Output of a DFT surrogate (not calculations):

[ML-r2SCAN+U] Ba₃Fe₂O₆ in Cmce: average electron effective mass = 9.2 mₑ
[ML-DFT-r2SCAN] Zr₂O₃(OH)₂ in P2₁/c: average electron effective mass = 2.24 mₑ
[ML-r2SCAN+U] BiCoPdO₄ in Imma: average electron effective mass = 0.92 mₑ
[ML-DFT-r2SCAN] CuHg3O4 in P21/c: average electron effective mass = 0.92 mₑ
[ML-DFT-r2SCAN] BaPr₂ZnO₅ in I4/mcm: average electron effective mass = 0.84 mₑ
[ML-DFT-r2SCAN] TlYCr₂O₈ in P-3m1: average electron effective mass = 2.03 mₑ
[ML-r2SCAN+rVV10] C₁₅H₁₂BrNO₂ in C2: average electron effective mass = 6.5 mₑ
[ML-r2SCAN+rVV10] KMnBi in P4/nmm: average electron effective mass = 0.45 mₑ
[ML-r2SCAN+rVV10] Sr₂MnHfSe₅ in P1: average electron effective mass = 0.54 mₑ
[ML-r2SCAN+U] Ni15O16 in I4/mmm: average electron effective mass = 2.67 mₑ
[ML-DFT-r2SCAN] KSb₄F₁₃ in P-1: average electron effective mass = 2.00 mₑ
[ML-r2SCAN+rVV10] C₁₄H₈SiFeN₇ in C2/m: average electron effective mass = 15.7 mₑ
[ML-DFT-r2SCAN] NaBi(IO₃)₄ in P1: average electron effective mass = 1.57 mₑ
[ML-DFT-r2SCAN] Pt₁₅Sc₁₆RuO₅₆ in R-3m: average electron effective mass = 6.6 mₑ
[ML-r2SCAN+rVV10] C₁₀F₁₂O₄P₂ in P-1: average electron effective mass = 5.1 mₑ
[ML-r2SCAN+rVV10] CSO₃ClF₃ in P2₁/c: average electron effective mass = 7.3 mₑ